Properties predicted by machine learning for known or invented materials

With ML-r²SCAN+U, we obtain for a (010)-oriented orthorhombic Ni$_{2}$(TeO$_{3}$)F$_{2}$ surface (No. 62) (from the bulk band edges) an ionization potential of 6.94 eV.